Rough figures, taken from calculations and perturbed at random

Sc on the Zr site beside a C_O substitution in monoclinic ZrO2 was studied in approximate HSE06 (remark: C_O–Sc_Zr(+3) has rearranged away from the named sites), where its transition level above valence band (+5/+3) equals 2.28 eV. Within approximate HSE06, the Mg_Hf-N_O pair in monoclinic HfO2 [P21/c] (remark: Mg_Hf–N_O(+3) has rearranged away from the named sites) is found to have a transition level above valence band (+3/+2) of 1.02 eV. A complex of F in place of one N atom and a Si atom occupying a Ga site in alpha-GaN was studied in approximate HSE06, where its ε(+3/+1) referenced to the valence band edge equals 1.4 eV. A nearest-neighbor pair of Zr at an Al site and a N_O substitution in alpha-Al2O3 [R-3c] was studied in approximate HSE06, where its ε(+1/0) − E_V equals 2.83 eV. Within approximate HSE06, a complex of silicon in place of one boron atom and a vacant boron site in zinc-blende BAs is found to have a 0/-1 level, VBM-referenced of 0.78 eV. Li in place of one Mg atom paired with a Na atom occupying a Mg site in rock-salt MgO was studied in approximate HSE06, where its (0/-1) level measured from the valence band maximum equals 0.66 eV. The Ca_Al-Li_Al pair in wurtzite AlN [P63mc] was studied in approximate HSE06, where its 0/-2 thermodynamic level (from VBM) equals 1.76 eV. A complex of a single Al atom replacing La and Ge at a site normally held by La at nearest-neighbour separation in A-type La2O3 was studied in approximate HSE06, where its (-1/-3) level measured from the valence band maximum equals 4.39 eV.